Surrogate-model predictions

{"compound": "monoclinic HfO2", "system": "one S atom in place of a host O atom immediately neighbouring the Mo-on-Hf substitution", "method": "ML-estimated HSE06", "energy gain upon Mo_Hf(+2) + S_O(0) → Mo_Hf–S_O(+2) [eV]": 0.44}
{"compound": "4H-SiC", "system": "nearest-neighbour pair of an extra Cl atom between lattice sites and Co at an interstitial site", "method": "ML-HSE06", "remark": "shallow levels aren't counted", "ε(+1/0) referenced to the valence band edge [eV]": 1.9}
{"compound": "wurtzite AlN", "space_group": "P63mc", "system": "B on Al's site next to Re on Al's site", "method": "estimated HSE06", "binding energy (Fermi level at the valence band's top) [eV]": -0.23}
{"compound": "Al2O3", "space_group": "R-3c", "system": "migration of interstitial Sb, corundum, charge +1", "method": "ML-estimated HSE06", "hopping barrier for long-range diffusion [eV]": 1.87}
{"compound": "HfZrO4", "space_group": "Pc", "system": "complex of substitutional indium on the zirconium sublattice and an extra, interstitial oxygen atom, an ordered alloy", "method": "surrogate HSE06", "binding energy with the Fermi level at mid-gap [eV]": -0.03}